Machine-learning estimates for materials that may not exist (not calculations).

At the ML-r²SCAN with HSE06's shift level, Hf–Y–Te glass (31 at.% Hf, 14 at.% Y and 55 at.% Te) (remark: a learned potential made the glass; this method failed a lab check) shows a predicted Tauc gap of 1.94 eV. According to ML-r²SCAN+U, PbBe<sub>2</sub>O<sub>4</sub> (Pnma) has a static permittivity of 13.5.